Machine-learning estimates for possibly hypothetical materials (not calculations)

[ML-r2SCAN+rVV10] amorphous Nb2O5–Al2O3 (91 mol% Nb2O5, 9 mol% Al2O3) (remark: a learned potential made the glass): formation energy per atom (E_form) = -2.86 eV/atom
[ML-r2SCAN+rVV10] amorphous TiO2–HfO2–Nb2O5 (68.8 mol% TiO2, 25.4 mol% HfO2, 5.8 mol% Nb2O5) (remark: a learned potential made the glass): formation energy per atom (E_form) = -3.35 eV/atom
[ML-r2SCAN+rVV10] amorphous Ga2O3–Ta2O5 (64 mol% Ga2O3, 36 mol% Ta2O5) (remark: a learned potential made the glass): formation energy per atom (E_form) = -2.43 eV/atom
[ML-r2SCAN+rVV10] amorphous ZnO–SnO2–Ga2O3 (54.1 mol% ZnO, 35.4 mol% SnO2, 10.5 mol% Ga2O3) (remark: a learned potential made the glass): formation energy per atom (E_form) = -1.73 eV/atom
[ML-r2SCAN+rVV10] amorphous B56Ti26Nb18 oxide (remark: a learned potential made the glass): formation energy per atom (E_form) = -2.77 eV/atom
[ML-r2SCAN+rVV10] amorphous Ge25Te21S54 (at.%) (remark: a learned potential made the glass): formation energy per atom (E_form) = -0.17 eV/atom
[ML-r2SCAN meta-GGA] amorphous Fe55Y31Si14 (remark: a learned potential made the glass): formation energy per atom (E_form) = -0.07 eV/atom
[ML-r2SCAN+rVV10] amorphous C78Zr19Si3 oxynitride with 50% N (remark: a learned potential made the glass): formation energy per atom (E_form) = -1.57 eV/atom
[ML-r2SCAN+rVV10] amorphous Ga25Ge39Se36 (at.%) (remark: a learned potential made the glass): formation energy per atom (E_form) = -0.22 eV/atom
[ML-r2SCAN+rVV10] amorphous Nb8Te92 (remark: a learned potential made the glass): formation energy per atom (E_form) = 0.05 eV/atom
[ML-r2SCAN+rVV10] amorphous SiO2–In2O3–GeO2 (55.6 mol% SiO2, 23.5 mol% In2O3, 21 mol% GeO2) (remark: a learned potential made the glass): formation energy per atom (E_form) = -2.30 eV/atom
[ML-r2SCAN+rVV10] amorphous SiO2–Nb2O5–Na2O–B2O3 (73.4 mol% SiO2, 18.4 mol% Nb2O5, 4.4 mol% Na2O, 3.8 mol% B2O3) (remark: a learned potential made the glass): formation energy per atom (E_form) = -2.86 eV/atom
[ML-r2SCAN+rVV10] amorphous SiO2–La2O3–Al2O3 (76.5 mol% SiO2, 13 mol% La2O3, 10.5 mol% Al2O3) (remark: a learned potential made the glass): formation energy per atom (E_form) = -3.19 eV/atom
[ML-r2SCAN+rVV10] amorphous MgO–P2O5–Y2O3 (88.9 mol% MgO, 7.2 mol% P2O5, 3.9 mol% Y2O3) (remark: a learned potential made the glass): formation energy per atom (E_form) = -2.97 eV/atom
[ML-r2SCAN+rVV10] amorphous TeO2–GeO2–SnO2 (63 mol% TeO2, 25 mol% GeO2, 12 mol% SnO2) (remark: a learned potential made the glass): formation energy per atom (E_form) = -1.32 eV/atom
[ML-r2SCAN+rVV10] amorphous HfO2-SnO2 (molar ratio 82:18) (remark: a learned potential made the glass): formation energy per atom (E_form) = -3.35 eV/atom
[ML-r2SCAN+rVV10] amorphous SnO2–Ga2O3–CaO (80.2 mol% SnO2, 9.9 mol% Ga2O3, 9.9 mol% CaO) (remark: a learned potential made the glass): formation energy per atom (E_form) = -1.88 eV/atom
[ML-r2SCAN+rVV10] amorphous Si0.6P0.19Zr0.15Al0.06O1.58N0.32 (remark: a learned potential made the glass): formation energy per atom (E_form) = -2.61 eV/atom
[ML-r2SCAN meta-GGA] amorphous Zr45Co28Ta27 (remark: a learned potential made the glass): formation energy per atom (E_form) = 0.02 eV/atom
[ML-r2SCAN meta-GGA] amorphous Ni64Ta31P5 (at.%) (remark: a learned potential made the glass): formation energy per atom (E_form) = -0.20 eV/atom
[ML-r2SCAN+rVV10] amorphous Sn9Sb29Te8S54 (at.%) (remark: a learned potential made the glass): formation energy per atom (E_form) = -0.20 eV/atom
[ML-r2SCAN+rVV10] amorphous Si0.82Mg0.18O1.11N0.47 (remark: a learned potential made the glass): formation energy per atom (E_form) = -2.33 eV/atom
[ML-r2SCAN+rVV10] amorphous Sb51Te15Se34 (at.%) (remark: a learned potential made the glass): formation energy per atom (E_form) = -0.06 eV/atom
[ML-r2SCAN+rVV10] amorphous Al0.85Ge0.15O1.46N0.08 (remark: a learned potential made the glass): formation energy per atom (E_form) = -2.86 eV/atom